Estimates for ideal, clean interfaces

ML-predicted r²SCAN+rVV10 gives rhombohedral GeTe (11-20) on an AgGaSe₂ (101) substrate a work of separation of 0.44 J/m².
ML-predicted r²SCAN+rVV10 gives AlP (110) on a PbF₄ (001) substrate a work of separation of 2.77 J/m².
ML-predicted r²SCAN+rVV10 predicts that Pd (001) on top of VB (111) (remark: this method has passed no lab check, and failed one on pairs that react) has a work of separation of 4.31 J/m².
ML-predicted r²SCAN+rVV10 predicts that P63/mmc Ru(0001) on I41md TaP(103) has a work of separation of 4.02 J/m².
ML-predicted r²SCAN+rVV10 predicts that RbTmS₂ (10-11) on a KO (110) substrate has a work of separation of 0.62 J/m².
ML-predicted r²SCAN+rVV10 gives TbMg (100) on a Hf₃AlN (021) substrate a work of separation of 2.81 J/m².
ML-predicted r²SCAN+rVV10 gives WC (10-10) on a La₂Si₂O₇ (100) substrate (remark: this method failed a lab check: work of separation) a work of separation of 0.66 J/m².
ML-predicted r²SCAN+rVV10 predicts that SrRuO₃ (010) on an InGa₃N₄ (010) [wurtzite (11-20)] substrate (remark: this method failed a lab check: work of separation) has a work of separation of 2.78 J/m².